Approximate values from a learned model for known or invented materials (not simulated directly)

Calculations on P63mc MoN(10-10) on P-3m1 Pd3P2S8(0001) with ML-r2SCAN+rVV10 (remark: this method failed a lab check) yield a work of separation of 0.94 J m⁻².
Calculations on monoclinic Ta2Se3 (10-1) on cubic HfC (100) with ML-r2SCAN+rVV10 (remark: this method failed a lab check) yield a work of separation of 0.66 J m⁻².
Calculations on I41/amd Sn(100) on Fm-3m SrF2(111) with ML-r2SCAN+rVV10 (remark: this method failed a lab check) yield a work of separation of 0.33 J m⁻².
Calculations on orthorhombic PdF4 (110) on wurtzite-stannite Cu2MgSiSe4 (110) with ML-r2SCAN+rVV10 (remark: this method failed a lab check) yield a work of separation of 1.87 J m⁻².
With ML-r2SCAN+rVV10, we obtain for R-3m Ba2NF(0001) on Pm-3m BaSnO3(110) (remark: this method failed a lab check) a work of separation of 1.55 J m⁻².
Calculations on β-BaO2H2 (001) on rocksaline MgMoN2 (0001) with ML-r2SCAN+rVV10 (remark: this method failed a lab check) yield a work of separation of 2.07 J m⁻².
Calculations on hexagonal Mg (10-10) on cubic SrTiO3 (100) with ML-r2SCAN+rVV10 (remark: this method failed a lab check) yield a work of separation of 1.60 J m⁻².
With ML-r2SCAN+rVV10, we obtain for fcc Au (111) on hexagonal Hf2S (10-10) (remark: this method failed a lab check) a work of separation of 2.75 J m⁻².